Zn(0001) on V2O5(001) (shcherbinaite structure)
functional: ML-r2SCAN+rVV10 with HSE06 band edges
Schottky barrier Φ_n: 0.53 eV

In(101)–Sc₂Si₂O₇(111) interface
functional: ML-r2SCAN+rVV10 with HSE06 band edges
Schottky barrier Φ_n: 1.91 eV

Zn(0001)–Li₃PO₄(110) interface
functional: ML-r2SCAN+rVV10 with HSE06 band edges
Schottky barrier Φ_n: 4.59 eV

Na(110)–SnO2-terminated BaSnO₃(001) interface
functional: ML-r2SCAN+rVV10 with HSE06 band edges
Schottky barrier Φ_n: -0.74 eV

Pt(111)–CeO₂(111) interface
functional: ML-r2SCAN+rVV10 with HSE06 band edges
Schottky barrier Φ_n: 0.97 eV

TiN(001)–Mg-terminated KMgF₃(001) interface
functional: ML-r2SCAN+rVV10 with HSE06 band edges
Schottky barrier Φ_n: 2.86 eV

Pd(111)–CaZrO₃(001) interface
functional: ML-r2SCAN+rVV10 with HSE06 band edges
Schottky barrier Φ_n: 2.52 eV

Cu(001)–ScPO₄(100) interface
functional: ML-r2SCAN+rVV10 with HSE06 band edges
Schottky barrier Φ_n: 1.96 eV

Tl(0001)–tetragonal zirconia-type HfO₂(101) interface
functional: ML-r2SCAN+rVV10 with HSE06 band edges
Schottky barrier Φ_n: 1.71 eV

Mo(110)–LaGaO₃(120) interface
functional: ML-r2SCAN+rVV10 with HSE06 band edges
Schottky barrier Φ_n: 1.95 eV

Ag(001)–LiTaO₃(11−20) interface
functional: ML-r2SCAN+rVV10 with HSE06 band edges
Schottky barrier Φ_n: 1.14 eV

Fe(110) on Ta2O5(110) (B-type pentoxide structure)
functional: ML-r2SCAN+rVV10 with HSE06 band edges
Schottky barrier Φ_n: 1.26 eV

TiAl(101) on ZnF2(100) (rutile structure)
functional: ML-r2SCAN+rVV10 with HSE06 band edges
Schottky barrier Φ_n: 1.12 eV

CoAl(110) on CaSnO3(001) (orthorhombic perovskite structure)
functional: ML-r2SCAN+rVV10 with HSE06 band edges
Schottky barrier Φ_n: 0.42 eV

Zn(0001) on CaSnO3(001) (orthorhombic perovskite structure)
functional: ML-r2SCAN+rVV10 with HSE06 band edges
Schottky barrier Φ_n: 0.61 eV

W(110)–Sn-terminated CaSnO₃(010) interface
functional: ML-r2SCAN+rVV10 with HSE06 band edges
Schottky barrier Φ_n: 0.81 eV